Surrogate-model predictions

* Cmcm CaTi2O4(010) on I41/amd LuVO4(110): surrogate r²SCAN+rVV10 (remark: this method failed a lab check: work of separation) work of separation 1.74 J/m²
* Pm-3m LaCd(100) on P4/mbm V3B2(201): surrogate r²SCAN+rVV10 work of separation 2.74 J/m²
* Ta5B6(010)/YbIn(110) interface: surrogate r²SCAN+rVV10 work of separation 3.05 J/m²
* Pm-3m LaB6(111) on P63/mmc Hf2S(0001): surrogate r²SCAN+rVV10 work of separation 3.25 J/m²
* YH2(110)/KCl(100) interface: surrogate r²SCAN+rVV10 (remark: this method failed a lab check: work of separation) work of separation 0.42 J/m²
* CoAl(110) bonded to N-ended TaN(11−21) (ε-TaN type): surrogate r²SCAN+rVV10 (remark: this method has passed no lab check, and failed one on pairs that react) work of separation 3.04 J/m²
* NiSb2(010)/ThO2(111) interface: surrogate r²SCAN+rVV10 (remark: this method failed a lab check: work of separation) work of separation 0.47 J/m²
* Cu(110)/La2GeI2(0001) interface: surrogate r²SCAN+rVV10 (remark: this method failed a lab check: work of separation) work of separation 0.55 J/m²
* InN(10-10)/Nd2O3(01-11) interface: surrogate r²SCAN+rVV10 work of separation 1.44 J/m²
* Au(111) bonded to Mg-ended aluminium diboride-structured MgB2(0001): surrogate r²SCAN+rVV10 (remark: this method has passed no lab check, and failed one on pairs that react) work of separation 3.03 J/m²
* TaN(10-10) (P-62m)/cubic ZrO2(110) interface: surrogate r²SCAN+rVV10 (remark: this method failed a lab check: work of separation) work of separation 3.38 J/m²
* I4/mmm ZrAl3(001) on I4/mcm Pt3Ge(101): surrogate r²SCAN+rVV10 work of separation 4.14 J/m²
* MoSi2(110)/RbSmO2(10-14) interface: surrogate r²SCAN+rVV10 (remark: this method failed a lab check: work of separation) work of separation 0.96 J/m²
* R-3c GaBO3(10-14) on I-4 BAsO4(100): surrogate r²SCAN+rVV10 work of separation 0.5 J/m²
* Ti(10-10)/Ni2Si(100) interface: surrogate r²SCAN+rVV10 work of separation 4.87 J/m²
* Fm-3m NiSi2(111) on R-3m NaScO2(0001): surrogate r²SCAN+rVV10 (remark: this method failed a lab check: work of separation) work of separation 0.56 J/m²